Surrogate-model predictions

According to ML-r2SCAN+rVV10, Fd-3m SrPd2(111) on P21/c MoO2(010) has a work of separation of 2 J/m².
At the ML-r2SCAN+rVV10 level, Li2S (110) on top of Bi2OS2 (001) shows a work of separation of 0.6 J/m².
At the ML-r2SCAN+rVV10 level, MgMoN2 (10-10) on top of RuP2 (010) shows a work of separation of 1.98 J/m².
At the ML-r2SCAN+rVV10 level, Pnma BaCu2Se2(001) on R-3m RbDyO2(10-14) shows a work of separation of 0.89 J/m².
At the ML-r2SCAN+rVV10 level, Bi2Ru2O7 (100) on top of Cu2ZnGeS4 (001) (remark: this method failed a lab check: work of separation) shows a work of separation of 1.34 J/m².
According to ML-r2SCAN+rVV10, Bi4Se3 (0001) on top of SrBi2O4 (100) (remark: this method failed a lab check: work of separation) has a work of separation of 0.26 J/m².
At the ML-r2SCAN+rVV10 level, F-43m TiCoSb(110) on Fm-3m Tl2PtCl6(110) shows a work of separation of 1.58 J/m².
At the ML-r2SCAN+rVV10 level, FeSn (10-10) on top of Cu3Au (110) shows a work of separation of 2.45 J/m².
According to ML-r2SCAN+rVV10, TaC (100) on top of PtGe2 (101) has a work of separation of 1.97 J/m².
According to ML-r2SCAN+rVV10, Ta2Si (112) on top of ScAl3 (111) has a work of separation of 3.33 J/m².
According to ML-r2SCAN+rVV10, LaPd3 (111) on top of Rb2TeCl6 (100) (remark: this method failed a lab check: work of separation) has a work of separation of 0.45 J/m².
At the ML-r2SCAN+rVV10 level, PbS (111) on top of MgF2 (101) shows a work of separation of 0.23 J/m².
According to ML-r2SCAN+rVV10, Cr (110) bonded to YPO4 (100) (remark: this method failed a lab check: a work of adhesion's change between two substrates) has a work of separation of 1.18 J/m².
According to ML-r2SCAN+rVV10, Ni3N (10-11) on top of TiTc (110) has a work of separation of 4.43 J/m².
According to ML-r2SCAN+rVV10, Ga (001) on top of NiSb (0001) has a work of separation of 2.77 J/m².
According to ML-r2SCAN+rVV10, Sc (0001) bonded to Na2O (111) (remark: this method failed a lab check: a work of adhesion's change between two substrates) has a work of separation of 0.6 J/m².
At the ML-r2SCAN+rVV10 level, tetragonal ZrO2 (101) on top of CdP2 (100) shows a work of separation of 0.59 J/m².
At the ML-r2SCAN+rVV10 level, Ti2GaC (0001) on top of Ta2AlC (0001) shows a work of separation of 5.7 J/m².
According to ML-r2SCAN+rVV10, YbIn (111) on top of Ru (0001) has a work of separation of 3 J/m².
At the ML-r2SCAN+rVV10 level, Rh2P (100) on top of PdGa (100) shows a work of separation of 3.47 J/m².
According to ML-r2SCAN+rVV10, RuAl (111) on top of TiAl3 (101) has a work of separation of 5.67 J/m².
At the ML-r2SCAN+rVV10 level, AlInP2 (100) [zincblende (110)] on top of SrTiN2 (001) shows a work of separation of 0.87 J/m².
According to ML-r2SCAN+rVV10, P63/mmc Zn(0001) on P-3m1 CaZn2P2(0001) (remark: this method failed a lab check: work of separation) has a work of separation of 0.91 J/m².
At the ML-r2SCAN+rVV10 level, ZrOS (110) on top of ScAuSn (110) shows a work of separation of 1.37 J/m².
At the ML-r2SCAN+rVV10 level, HfIr3 (110) on top of AlGaAs2 (001) [zincblende (100)] (remark: this method failed a lab check: work of separation) shows a work of separation of 2.96 J/m².
At the ML-r2SCAN+rVV10 level, CuPd (110) bonded to Si-terminated Mo3Si (110) (remark: this method has passed no lab check, and failed one on pairs that react) shows a work of separation of 3.8 J/m².
At the ML-r2SCAN+rVV10 level, Pm (0001) on top of NbTe2 (20-1) shows a work of separation of 2.24 J/m².
According to ML-r2SCAN+rVV10, Ir (111) bonded to MoO2 (010) (remark: this method has passed no lab check, and failed one on pairs that react) has a work of separation of 1.83 J/m².
At the ML-r2SCAN+rVV10 level, BPO4 (100) on top of AlGaN2 (010) [wurtzite (10-10)] shows a work of separation of 0.53 J/m².
According to ML-r2SCAN+rVV10, HfB12 (110) on top of Mo3Te4 (01-12) has a work of separation of 1.42 J/m².
At the ML-r2SCAN+rVV10 level, LaPd3 (100) on top of RhSi (100) shows a work of separation of 3.26 J/m².
According to ML-r2SCAN+rVV10, P63/mcm Mn5Ge3(10-10) on P63/mmc Zr3Al3C5(0001) has a work of separation of 2.18 J/m².